Estimates from a network trained on simulations for known or invented materials (not first-principles results):

compound & theory & work of adhesion W_adh for rigid separation [J m-2] \\
\hline
monolayer PtTe2 on Mo(111) & ML-r²SCAN+rVV10 & 2.6 \\
monolayer GaTe on RuAl(110) & ML-r²SCAN+rVV10 & 1.4 \\
monolayer SnO on Pd(111) & ML-r²SCAN+rVV10 & 2.3 \\
Ni(100)/monolayer ZrS3 junction & ML-r²SCAN+rVV10 & 3.8 \\
monolayer PtSe2 on TiN(100) & ML-r²SCAN+rVV10 & 1.0 \\
monolayer HfS2 on PtTe2 & ML-r²SCAN+rVV10 & 0.3 \\
In(001)/monolayer ZrNCl junction & ML-r²SCAN+rVV10 & 0.3 \\
Sn(101)/monolayer Bi2Te3 junction & ML-r²SCAN+rVV10 & 0.4 \\
Bi(01-12)/monolayer InSe junction & ML-r²SCAN+rVV10 & 0.3 \\
monolayer SnSe2 on Sn(100) & ML-r²SCAN+rVV10 & 0.7 \\
HfTe2/monolayer ZrNCl junction & ML-r²SCAN+rVV10 & 0.2 \\
In(101)/monolayer WSSe (Se side down) junction & ML-r²SCAN+rVV10 & 0.4 \\